A fitted model's guesses (not calculations):

β-Al<sub>0.5</sub>In<sub>0.5</sub>GaO<sub>3</sub>/β-AlGaO<sub>3</sub> interface, coherently strained to (010)-oriented β-AlGaO<sub>3</sub> by an ML model of a dielectric-dependent hybrid with spin–orbit coupling (remark: this method failed a lab check) => conduction band offset (β-AlGaO<sub>3</sub> relative to β-Al<sub>0.5</sub>In<sub>0.5</sub>GaO<sub>3</sub>) 1.37 eV